Task: estimate the ML-DFT-r2SCAN result for Ca2Y12InNi9Ge5 in P-4m2.
Answer: hyperbolic bandwidth 0.000 eV

Task: estimate the ML-DFT-r2SCAN result for Pb6V2Ta in P6/mmm, #191.
Answer: hyperbolic bandwidth 0.000 eV

Q: What does ML-DFT-r2SCAN give for Mn2MoSc in P4/mmm, #123?
A: The hyperbolic bandwidth is 0.000 eV.

Task: estimate the ML-r2SCAN+rVV10 result for Bi2Sn2ZnTe2 in R-3, #148.
Answer: hyperbolic bandwidth 0.000 eV

Task: estimate the ML-DFT-r2SCAN result for Hf2Rh3Ga in P-3m1.
Answer: hyperbolic bandwidth 0.000 eV

Q: What does ML-DFT-r2SCAN give for SeZrPdS in P63mc, #186?
A: The hyperbolic bandwidth is 0.000 eV.

Task: estimate the ML-DFT-r2SCAN result for RhNi3Ti4 in R-3m, #166.
Answer: hyperbolic bandwidth 0.000 eV

Task: estimate the ML-DFT-r2SCAN result for Cu4Ti4SiSb2P12 in Cmce, #64.
Answer: hyperbolic bandwidth 0.000 eV

Task: estimate the ML-DFT-r2SCAN result for Zn6Sn2Ca in P6/mmm, #191.
Answer: hyperbolic bandwidth 0.000 eV

Q: What does ML-DFT-r2SCAN give for MoZnB2 in Amm2, #38?
A: The hyperbolic bandwidth is 0.001 eV.

Q: What does ML-DFT-r2SCAN give for AgPtBaAs2 in Pm, #6?
A: The hyperbolic bandwidth is 0.000 eV.

Task: estimate the ML-DFT-r2SCAN result for Sn3Ir4ScSr2 in P-4m2, #115.
Answer: hyperbolic bandwidth 0.000 eV

Q: What does ML-DFT-r2SCAN give for HfCo3C2 in P6/mmm?
A: The hyperbolic bandwidth is 0.000 eV.

Task: estimate the ML-DFT-r2SCAN result for Au2MnGe in Pmma.
Answer: hyperbolic bandwidth 0.000 eV

Q: What does ML-DFT-r2SCAN give for PtIn6Rh in P4/mmm, #123?
A: The hyperbolic bandwidth is 0.000 eV.

Task: estimate the ML-DFT-r2SCAN result for ZnVCa in Cmcm, #63.
Answer: hyperbolic bandwidth 0.001 eV

Task: estimate the ML-DFT-r2SCAN result for TlO2 in Pbcn, #60.
Answer: hyperbolic bandwidth 0.000 eV

Task: estimate the ML-DFT-r2SCAN result for V2Pd5Ti2 in P-1.
Answer: hyperbolic bandwidth 0.000 eV

Task: estimate the ML-r2SCAN+rVV10 result for Bi2MnSr in I4/mmm, #139.
Answer: hyperbolic bandwidth 1.042 eV

Task: estimate the ML-DFT-r2SCAN result for Sn4PtNi2 in R-3m, #166.
Answer: hyperbolic bandwidth 0.000 eV

Q: What does ML-DFT-r2SCAN give for V6O11F in Amm2?
A: The hyperbolic bandwidth is 0.014 eV.

Task: estimate the ML-DFT-r2SCAN result for TmAs2Sn2 in I4/mmm, #139.
Answer: hyperbolic bandwidth 0.086 eV

Task: estimate the ML-DFT-r2SCAN result for Zn4Si in I4/m, #87.
Answer: hyperbolic bandwidth 0.000 eV

Q: What does ML-DFT-r2SCAN give for Cu3Pd9La in C2/m, #12?
A: The hyperbolic bandwidth is 0.000 eV.